Values estimated by a neural network for known or invented materials (not first-principles results).

ML-r²SCAN gives a HfF<sub>4</sub>N<sub>4</sub>(101) slab (space group #12) a γ<sub>surf</sub> of 0.1 J/m².
ML-r²SCAN predicts that a Ca<sub>2</sub>MnGaO<sub>2</sub>(001) slab (space group #129) has a γ<sub>surf</sub> of 0.8 J/m².